{"compound": "ZrCr2Cu", "space_group": "P4/mmm, No. 123", "method": "ML-r²SCAN", "elastic modulus c33 [GPa]": 159}
{"compound": "SrCo2Si2O7", "space_group": "C2/c, No. 15", "method": "ML-r2SCAN+U", "elastic modulus c33 [GPa]": 160}